Surrogate-model predictions

Q: What does ML-predicted r²SCAN+rVV10 give for Cu(001) bonded to YF3(001) (remark: this method failed a lab check: a work of adhesion's change between two substrates)?
A: The work of separation is 0.67 J/m².